Values estimated by a neural network for materials that may not exist (not first-principles results).

- InAlAs2(110) covered by Hf2Ga3: ML-r2SCAN with HSE06 band edges (remark: this method failed a lab check) barrier height ΦBn 0.45 eV
- WIr3 on 6H-SiC(0001): ML-r2SCAN with HSE06 band edges (remark: this method failed a lab check) barrier height ΦBn 1.79 eV
- diamond(001) covered by RhBi: ML-r2SCAN with HSE06 band edges (remark: this method failed a lab check) barrier height ΦBn 4.40 eV
- VIr on Ga2AsP(110): ML-r2SCAN with HSE06 band edges (remark: this method failed a lab check) barrier height ΦBn 0.96 eV
- Sc2Sb on SiGe(110): ML-r2SCAN with HSE06 band edges (remark: this method failed a lab check) barrier height ΦBn 0.52 eV
- α-Ga2O3(0001) covered by NiB: ML-r2SCAN with HSE06 band edges (remark: this method failed a lab check) barrier height ΦBn 0.68 eV
- Ge(001) covered by Nb5Si3: ML-r2SCAN with HSE06 band edges (remark: this method failed a lab check) barrier height ΦBn 0.54 eV
- Ge(001) covered by WP2: ML-r2SCAN with HSE06 band edges (remark: this method failed a lab check) barrier height ΦBn 0.56 eV
- 4H-SiC(0001) covered by Ti2Ga3: ML-r2SCAN with HSE06 band edges (remark: this method failed a lab check) barrier height ΦBn 0.98 eV
- ZnO(0001) covered by ScGe: ML-r2SCAN with HSE06 band edges (remark: this method failed a lab check) barrier height ΦBn -0.54 eV
- F-terminated diamond(111) covered by Nb3Au2: ML-r2SCAN with HSE06 band edges (remark: this method failed a lab check) barrier height ΦBn 0.56 eV
- GaN(10-10) covered by MnSi: ML-r2SCAN with HSE06 band edges (remark: this method failed a lab check) barrier height ΦBn 0.83 eV
- ZrRu on Si(110): ML-r2SCAN with HSE06 band edges (remark: this method failed a lab check) barrier height ΦBn 0.37 eV
- GaN(0001) covered by Hf2Au: ML-r2SCAN with HSE06 band edges (remark: this method failed a lab check) barrier height ΦBn 0.94 eV
- ZnSe(001) covered by HfRh: ML-r2SCAN with HSE06 band edges (remark: this method failed a lab check) barrier height ΦBn 0.88 eV
- diamond(001) covered by Os: ML-r2SCAN with HSE06 band edges (remark: this method failed a lab check) barrier height ΦBn 4.43 eV
- InGaP2(001) covered by ZrVSi: ML-r2SCAN with HSE06 band edges (remark: this method failed a lab check) barrier height ΦBn 0.73 eV
- GaAs(001) covered by Hf2Ni: ML-r2SCAN with HSE06 band edges (remark: this method failed a lab check) barrier height ΦBn 0.55 eV
- YGa on c-BN(001): ML-r2SCAN with HSE06 band edges (remark: this method failed a lab check) barrier height ΦBn 3.18 eV
- H-terminated diamond(111) covered by ZrC: ML-r2SCAN with HSE06 band edges (remark: this method failed a lab check) barrier height ΦBn 4.33 eV
- AlP(110) covered by YPb2: ML-r2SCAN with HSE06 band edges (remark: this method failed a lab check) barrier height ΦBn 0.63 eV
- GaN(000-1) covered by Pt2Ga3: ML-r2SCAN with HSE06 band edges (remark: this method failed a lab check) barrier height ΦBn 1.23 eV
- ZnS(001) covered by Sc2Sb: ML-r2SCAN with HSE06 band edges (remark: this method failed a lab check) barrier height ΦBn 0.79 eV
- β-Ga2O3(100) covered by ZrPt3: ML-r2SCAN with HSE06 band edges (remark: this method failed a lab check) barrier height ΦBn 0.61 eV
- CdTe(001) covered by TiRh3: ML-r2SCAN with HSE06 band edges (remark: this method failed a lab check) barrier height ΦBn 0.57 eV
- TaRu on α-Ga2O3(0001): ML-r2SCAN with HSE06 band edges (remark: this method failed a lab check) barrier height ΦBn 0.43 eV
- ZnS(110) covered by W5Si3: ML-r2SCAN with HSE06 band edges (remark: this method failed a lab check) barrier height ΦBn 1.43 eV
- YRh on Ga2AsSb(110): ML-r2SCAN with HSE06 band edges (remark: this method failed a lab check) barrier height ΦBn -0.01 eV
- SiGe(110) covered by CrP2: ML-r2SCAN with HSE06 band edges (remark: this method failed a lab check) barrier height ΦBn 0.60 eV
- Si(001) covered by Fe5Si3, with interfacial Cl: ML-r2SCAN with HSE06 band edges (remark: this method failed a lab check) barrier height ΦBn 0.63 eV
- Zr2Si on AlN(0001): ML-r2SCAN with HSE06 band edges (remark: this method failed a lab check) barrier height ΦBn 2.48 eV
- CdZnTe2(001) covered by GdB6: ML-r2SCAN with HSE06 band edges (remark: this method failed a lab check; 4f levels left out) barrier height ΦBn 0.47 eV